Approximate values: calculated results with some random noise added.

Estimated dopant segregation energy (interface minus Ge bulk) for In in place of Ge or Si at the interface of Ge on Si(001) (1.69×10¹⁴ per cm²) (approximate HSE06 hybrid DFT): about 0.1 eV.
As for selenium replacing germanium or silicon at the interface of Si<sub>0.5</sub>Ge<sub>0.5</sub> grown on (001)-oriented germanium (1.55×10¹⁴ per cm²) (remark: the alloy is an ordered stand-in), the ΔE<sub>seg</sub> (Si<sub>0.5</sub>Ge<sub>0.5</sub> bulk → interface) with approximate r2SCAN meta-GGA comes out at about 0.0 eV.
The table lists the approximate HSE06 hybrid DFT ΔE<sub>seg</sub> (AlN bulk → interface) for the AlN/GaN(0001) heterostructure with an interfacial N atom replaced by Te (2.85×10¹⁴ per cm²) as -1.10 eV.
Next is an interstitial hydrogen atom at the interface of In<sub>0.25</sub>Ga<sub>0.75</sub>N grown on (0001)-oriented GaN (2.85×10¹⁴ per cm²), where approximate HSE06 hybrid DFT puts the ΔE<sub>seg</sub> (In<sub>0.25</sub>Ga<sub>0.75</sub>N bulk → interface) at -0.08 eV.
Our approximate HSE06 hybrid DFT estimate of the ΔE<sub>seg</sub> (GaAs bulk → interface) for the In<sub>0.25</sub>Ga<sub>0.75</sub>As/GaAs(001) heterostructure with an interfacial As atom replaced by Se (1.56×10¹⁴ per cm²) is -0.11 eV.
